(101)-oriented YPd2In surface (I4/mmm)
functional: ML-RPBE
RPBE Ead(OOH): 2.49 eV

(310)-oriented Ta3Ga surface (I4/mmm)
functional: ML-r2SCAN+rVV10
vacuum work function: 4.24 eV

In0.1875Ga0.8125As0.6875P0.3125/Ge on GaAs0.625P0.375(001)
functional: ML-HSE06 + spin-orbit coupling
remark: this method failed a lab check
valence band offset Ev(first layer) − Ev(second layer): -0.67 eV

CaDyPtP3 (Imm2)
functional: ML-r²SCAN
B0: 94 GPa